Surrogate-model predictions

- silver aluminum selenide (101) (I-42d)/ruthenium ditelluride (110) (Pa-3) stack: estimated r2SCAN+rVV10 ideal work of separation (W_sep) 0.7 J m-2
- tantalum monoboride (001) (Cmcm)/lanthanum bismuthide (100) (Fm-3m) stack: estimated r2SCAN+rVV10 ideal work of separation (W_sep) 1.73 J m-2
- tantalum nitride (11−20) (ε-TaN type)/sodium(110) interface: estimated r2SCAN+rVV10 (remark: this method has passed no lab check, and failed one on pairs that react) separation work 1.3 J m-2
- P63/mmc AuSn(10-11) on I4/m Ti4O5(100): estimated r2SCAN+rVV10 ideal work of separation (W_sep) 2.13 J m-2
- SrSn(010) (Cmcm)/Pt3Ge2(100) (Pnma) stack: estimated r2SCAN+rVV10 ideal work of separation (W_sep) 1.99 J m-2
- Sc4C3(100) (I-43d)/Ba2OTe(001) (P4/nmm) stack: estimated r2SCAN+rVV10 ideal work of separation (W_sep) 0.84 J m-2
- Pmmn CuTe(001) on Pm-3m ScPt(111): estimated r2SCAN+rVV10 ideal work of separation (W_sep) 1.46 J m-2
- Ga-terminated 211 MAX-type Ti2GaC(0001)/aluminum(001) interface: estimated r2SCAN+rVV10 (remark: this method has passed no lab check, and failed one on pairs that react) separation work 2.2 J m-2
- Fm-3m Pb(100) on P63/mmc Cd(0001): estimated r2SCAN+rVV10 ideal work of separation (W_sep) 0.89 J m-2
- anti-CdI2-type diniobium carbide (0001)/lanthanum(001) interface: estimated r2SCAN+rVV10 (remark: this method has passed no lab check, and failed one on pairs that react) separation work 2.89 J m-2
- Pm-3m HfIr3(111) on P4/mmm MnAl(001): estimated r2SCAN+rVV10 ideal work of separation (W_sep) 4.65 J m-2
- dihafnium sulfide (10-12) (P63/mmc)/dinickel germanide (100) (Pnma) stack: estimated r2SCAN+rVV10 ideal work of separation (W_sep) 3.7 J m-2
- Pnnm CrB4(001) on Fm-3m Pb(111): estimated r2SCAN+rVV10 ideal work of separation (W_sep) 2.02 J m-2
- P-6m2 MoP(10-10) on Pnma Pd3B(110): estimated r2SCAN+rVV10 ideal work of separation (W_sep) 2.88 J m-2
- P63/mmc PtSb(10-10) on Fd-3m MgAl2O4(110): estimated r2SCAN+rVV10 (remark: this method failed a lab check: work of separation) ideal work of separation (W_sep) 0.87 J m-2
- ζ-Fe2N-type ditungsten carbide (101)/Pt3Sn(111) interface: estimated r2SCAN+rVV10 (remark: this method has passed no lab check, and failed one on pairs that react) separation work 3.71 J m-2
- CuAl2-type dinickel boride (112)/nickel(111) interface: estimated r2SCAN+rVV10 (remark: this method has passed no lab check, and failed one on pairs that react) separation work 4.22 J m-2
- VRh3(100) (Pm-3m)/lead(110) (Fm-3m) stack: estimated r2SCAN+rVV10 ideal work of separation (W_sep) 2.79 J m-2
- SRO(100) (Pnma)/iron(110) (Im-3m) stack: estimated r2SCAN+rVV10 ideal work of separation (W_sep) 2.57 J m-2
- lutetium(10-11) (P63/mmc)/La3TaO7(001) (Cmcm) stack: estimated r2SCAN+rVV10 (remark: this method failed a lab check: work of separation) ideal work of separation (W_sep) 2.18 J m-2
- lanthanum oxide (0001) (P-3m1)/zinc sulfide (0001)A (P63mc) [4H polytype] stack: estimated r2SCAN+rVV10 ideal work of separation (W_sep) 0.4 J m-2
- cubic perovskite-type strontium molybdate(IV) (110)/vanadium(110) interface: estimated r2SCAN+rVV10 (remark: this method has passed no lab check, and failed one on pairs that react) separation work 3.46 J m-2
- Pa-3 PdAs2(110) on Pnma PdGe(101): estimated r2SCAN+rVV10 ideal work of separation (W_sep) 1.67 J m-2
- indium phosphide (110) (F-43m)/copper(I) bromide (110) (F-43m) stack: estimated r2SCAN+rVV10 ideal work of separation (W_sep) 1.06 J m-2